Estimated by a model fitted to DFT

ML-estimated HSE06 gives a single In atom replacing C directly beside Sc occupying one Si site in 4H-SiC (remark: shallow levels aren't counted) a transition level above valence band (+2/+1) of 0.35 eV.